* LaOCl (001)/ErAuSn (100) junction: ML-r2SCAN+rVV10 with HSE06 band edges (remark: 4f levels left out) band offset VBM(film) − VBM(substrate) -4.56 eV
* GaSe (0001) [P63/mmc]/Sr2PdO3 (001) junction: ML-r2SCAN+rVV10 with HSE06 band edges band offset VBM(film) − VBM(substrate) -0.72 eV
* ZnRh2O4 (110)/SiO2 (100) [I-42d] junction: ML-r2SCAN+rVV10 with HSE06 band edges band offset VBM(film) − VBM(substrate) 2.66 eV
* Fm-3m NaF(100) on Pnma CaZrO3(010): ML-r2SCAN+rVV10 with HSE06 band edges band offset VBM(film) − VBM(substrate) -3.03 eV
* Pnma GeSe(100) on R-3 ZnGeO3(0001): ML-r2SCAN+rVV10 with HSE06 band edges band offset VBM(film) − VBM(substrate) 2.40 eV
* I-42d CuAlS2(110) on Fd-3m ZnAl2O4(110): ML-r2SCAN+rVV10 with HSE06 band edges band offset VBM(film) − VBM(substrate) 2.59 eV
* MgCl2 (0001)/monoclinic HfZrO4 (001) [ferroelectric hafnia (100)] junction: ML-r2SCAN+rVV10 with HSE06 band edges band offset VBM(film) − VBM(substrate) -0.46 eV
* CuAlS2 (110)/Si (110) junction: ML-r2SCAN+rVV10 with HSE06 band edges band offset VBM(film) − VBM(substrate) -1.22 eV
* InGaZnO4 (11-20)/rhombohedral Al2O3 (0001) junction: ML-r2SCAN+rVV10 with HSE06 band edges band offset VBM(film) − VBM(substrate) 0.39 eV
* ZnSnP2 (100)/CaZrO3 (010) junction: ML-r2SCAN+rVV10 with HSE06 band edges band offset VBM(film) − VBM(substrate) 2.59 eV
* Cmc21 Sr2Nb2O7(010) on R-3m Sr3P2O8(01-12), fit 2: ML-r2SCAN+rVV10 with HSE06 band edges band offset VBM(film) − VBM(substrate) -0.24 eV
* LiBr (110)/BaAu2P4 (001) junction: ML-r2SCAN+rVV10 with HSE06 band edges band offset VBM(film) − VBM(substrate) -2.41 eV
* MgF2 (100)/Ge (110) junction: ML-r2SCAN+rVV10 with HSE06 band edges band offset VBM(film) − VBM(substrate) -6.86 eV
* Fm-3m BaO(100) on P-3m1 HfS2(0001): ML-r2SCAN+rVV10 with HSE06 band edges band offset VBM(film) − VBM(substrate) 0.89 eV
* BaO (100)/CsPbF3 (100) junction: ML-r2SCAN+rVV10 with HSE06 band edges band offset VBM(film) − VBM(substrate) -0.49 eV
* SmSF (001)/CaPbO3 (110) [Pm-3m] junction: ML-r2SCAN+rVV10 with HSE06 band edges (remark: 4f levels left out) band offset VBM(film) − VBM(substrate) 0.79 eV
* NdN (100)/CaO (100) junction: ML-r2SCAN+rVV10 with HSE06 band edges (remark: 4f levels left out) band offset VBM(film) − VBM(substrate) 2.34 eV
* InSb (110)/MoSe2 (0001) junction: ML-r2SCAN+rVV10 with HSE06 band edges band offset VBM(film) − VBM(substrate) 0.66 eV
* Ia-3 Dy2O3(110) on Fm-3m NiO(100): ML-r2SCAN+rVV10 with HSE06 band edges (remark: 4f levels left out) band offset VBM(film) − VBM(substrate) -1.00 eV
* Pm-3m BaSnO3(110) on Pnma LaScO3(111): ML-r2SCAN+rVV10 with HSE06 band edges band offset VBM(film) − VBM(substrate) -0.40 eV
* CdBr2 (0001) [4H polytype]/YScO3 (110) junction: ML-r2SCAN+rVV10 with HSE06 band edges band offset VBM(film) − VBM(substrate) -1.85 eV
* Ca3SnO (100)/CaGeN2 (001) junction: ML-r2SCAN+rVV10 with HSE06 band edges band offset VBM(film) − VBM(substrate) 2.50 eV
* cubic GeTe (111)/hexagonal MoTe2 (0001) junction, fit 2: ML-r2SCAN+rVV10 with HSE06 band edges band offset VBM(film) − VBM(substrate) 0.86 eV
* RbH (110)/Cu2ZnSiTe4 (001) junction: ML-r2SCAN+rVV10 with HSE06 band edges band offset VBM(film) − VBM(substrate) -1.39 eV